Estimated by a model fitted to DFT

estimated r2SCAN+rVV10 gives a Mg(10-10) [P63/mmc]/TiSi2(010) [Cmcm] stack a W_sep of 1.94 J/m².
estimated r2SCAN+rVV10 gives a Li3As(10-11) [P63/mmc]/BN(0001) [P63/mmc] stack a W_sep of 0.35 J/m².
estimated r2SCAN+rVV10 predicts that a Nb(110) [Im-3m]/Cu6Sn5(001) [C2/c] stack has a W_sep of 3.04 J/m².
estimated r2SCAN+rVV10 gives Fm-3m Co(110) on P2/c YTaO4(010) (remark: this method failed a lab check: work of separation) a W_sep of 1.22 J/m².
estimated r2SCAN+rVV10 predicts that an In(110) [I4/mmm]/Zr2Si(001) [I4/mcm] stack has a W_sep of 2.63 J/m².
estimated r2SCAN+rVV10 predicts that the Ti-terminated tetragonal perovskite-structured PbTiO3(100)–Ca(111) interface (remark: this method failed a lab check: a work of adhesion's change between two substrates) has a W_sep of 2.34 J/m².
estimated r2SCAN+rVV10 predicts that Im-3m Mo(111) on I4/mmm VNi3(101) has a W_sep of 5.74 J/m².
estimated r2SCAN+rVV10 predicts that the SiO2(101) (α-cristobalite type)–Ca(111) interface (remark: this method failed a lab check: a work of adhesion's change between two substrates) has a W_sep of 0.76 J/m².